Rh3Co3Fe2 (Pmmm, #47) by ML-r2SCAN meta-GGA → hydrostatic bulk modulus 212 GPa